Surrogate-model predictions

ML-predicted HSE06 run on tetragonal SrTiO3 (I4/mcm), manganese atom at an interstitial site beside beryllium substituting for strontium finished: binding energy (attraction positive) for Be_Sr(0) + Mn_i(0) → Be_Sr–Mn_i(0) = 0.93 eV
surrogate HSE06 run on zinc-blende GaP, extra F atom between lattice sites next to Sn substituting for Ga finished: pair binding energy (Sn_Ga(+1) + F_i(-1) → Sn_Ga–F_i(0)) = 0.5 eV
ML-HSE06 run on wurtzite ZnO, Cd replacing a Zn atom next to a H interstitial finished: equilibrium binding energy at mid-gap = 0.23 eV
surrogate HSE06 run on HfZrO4 (Pc), interstitial Fe atom with a vacancy left by a missing O atom as its nearest neighbour, an ordered alloy finished: binding energy with the Fermi level at mid-gap = 0.27 eV
surrogate HSE06 run on hexagonal La2O3, indium replacing a lanthanum atom paired with tellurium on the oxygen site finished: binding energy (positive if they attract) (In_La(0) + Te_O(+4) → In_La–Te_O(+4)) = 1.35 eV
estimated HSE06 run on 2H-MoS2 (P63/mmc), interstitial Be next to interstitial Cl finished: binding energy of the pair in charge state 0 = 1.02 eV
ML-HSE06 run on bixbyite In2O3, complex of a single C atom replacing In and N at a site normally held by O at nearest-neighbour separation finished: pair binding energy for a Fermi level at the host's own trapped hole's level = 0.97 eV
estimated HSE06 run on 2H-WS2 (P63/mmc), complex of a Mg atom occupying a W site and a V_S vacancy finished: binding energy for Mg_W(-2) + v_S(0) → Mg_W–v_S(-2) = 0.64 eV
ML-predicted HSE06 run on rock-salt MgO, nickel at a magnesium site next to an extra, interstitial nickel atom finished: pair binding energy for a Fermi level at the conduction band's bottom = 1.04 eV
ML-HSE06 run on wurtzite GaN, complex of substitutional Sn on the Ga sublattice and a F_i interstitial finished: binding energy with pair and constituents neutral = 3.14 eV
ML-HSE06 run on β-Si3N4, substitutional Sn on the Si site immediately neighbouring the Nb_Si substitutional defect finished: binding energy (positive if they attract) (Fermi level at mid-gap) = 0.07 eV
ML-HSE06 run on HfO2 (Pca21), C on the O sublattice next to substitutional Sn on the Hf site finished: pair binding energy for a Fermi level at the host's own trapped hole's level = -0.18 eV
ML-estimated HSE06 run on cubic Sc2O3, single Fe interstitial as a nearest neighbour of the S_O substitutional defect finished: binding energy for all-neutral constituents = 0.38 eV
surrogate HSE06 run on diamond cubic Si (Fd-3m), interstitial vanadium adjacent to interstitial Cu finished: complex binding energy (> 0 is attractive) for Fermi energy at the conduction band edge = 0.93 eV
estimated HSE06 run on hexagonal GeO2, 1NN complex of the S_O substitutional defect with a single I atom replacing O finished: binding energy (positive if they attract) (I_O(+1) + S_O(+1) → I_O–S_O(+2)) = 0.08 eV
surrogate HSE06 run on diamond, nearest-neighbor pair of a Fe interstitial and an extra, interstitial C atom finished: complex binding energy, C_i(-1) + Fe_i(0) → C_i–Fe_i(-1) = 4.67 eV
ML-estimated HSE06 run on zircon, ZrSiO4, first-neighbour pair formed by one In atom in place of a host Si atom and Sc occupying one Zr site finished: binding energy for E_F pinned at the valence band's top = 0.44 eV
estimated HSE06 run on beta-Ga2O3, first-neighbour pair formed by Zr substituting for Ga and the Mn_i defect finished: pair binding energy for a Fermi level at mid-gap = -0.87 eV
ML-HSE06 run on θ-Al2O3, Si_Al substitutional defect with the Sb-on-Al substitution as its nearest neighbour finished: binding energy (attraction positive) for Sb_Al(0) + Si_Al(-1) → Sb_Al–Si_Al(-1) = 1.3 eV
ML-predicted HSE06 run on zinc-blende ZnTe, Be-on-Zn substitution paired with C at an interstitial site at nearest-neighbour distance finished: pair binding energy for a Fermi level at mid-gap = 0.58 eV
ML-predicted HSE06 run on wurtzite BeO, Zr on Be's site next to a vacancy of O finished: binding energy (positive if they attract) (Zr_Be(0) + v_O(0) → Zr_Be–v_O(0)) = 3.53 eV
estimated HSE06 run on alpha-quartz SiO2 (P3221), complex of substitutional Li on the Si sublattice and substitutional Zr on the Si sublattice finished: fixed-charge binding energy for Li_Si(-3) + Zr_Si(0) → Li_Si–Zr_Si(-3) = 0.42 eV
ML-estimated HSE06 run on 4H-SiC (P63mc), 1NN complex of H on the C sublattice with a single As atom replacing Si finished: neutral binding energy = 3.45 eV
ML-HSE06 run on alpha-CaF2, F on the Ca sublattice and one Zr atom in place of a host Ca atom side by side finished: binding energy of the complex formed via F_Ca(-5) + Zr_Ca(0) → F_Ca–Zr_Ca(-5) = 1.8 eV
ML-estimated HSE06 run on Si2N2O (Cmc21), nearest-neighbour pair of Ga substituting for N and Ta at a site normally held by Si finished: binding energy of the pair in charge state +2 = 0.22 eV
ML-estimated HSE06 run on monoclinic ZrO2, Nb occupying one Zr site and the Cu_i defect side by side finished: charge-conserving binding energy for Nb_Zr(+1) + Cu_i(+2) → Nb_Zr–Cu_i(+3) = -0.24 eV
ML-estimated HSE06 run on cubic BN, S_N-Zr_B pair finished: association energy for S_N(+1) + Zr_B(+1) → S_N–Zr_B(+2) = -1.21 eV
ML-predicted HSE06 run on zinc-blende BAs, Ag occupying one B site with O substituting for As as its nearest neighbour finished: binding energy (positive if they attract) (Ag_B(-2) + O_As(0) → Ag_B–O_As(-2)) = 1.93 eV
ML-HSE06 run on In0.5Ga0.5As, with In and Ga in alternate (001) planes (the real alloy is mostly random), nearest-neighbour pair of interstitial H and Mg occupying one Ga site finished: pair binding energy (Mg_Ga(-1) + H_i(+1) → Mg_Ga–H_i(0)) = 0.56 eV
ML-HSE06 run on zinc-blende InP (F-43m), 1NN complex of substitutional Y on the In site with a single Cd atom replacing In finished: binding energy associated with Cd_In(-1) + Y_In(0) → Cd_In–Y_In(-1) = 0.01 eV
ML-HSE06 run on bixbyite Y2O3, complex of substitutional Si on the Y sublattice and a Ni_i interstitial finished: binding energy associated with Si_Y(+2) + Ni_i(+2) → Si_Y–Ni_i(+4) = 0.34 eV
ML-predicted HSE06 run on crystalline InGaZnO4, with Ga and Zn ordered in rows, W occupying one In site in the first coordination shell of one Cd atom in place of a host In atom finished: binding energy for all-neutral constituents = 2.82 eV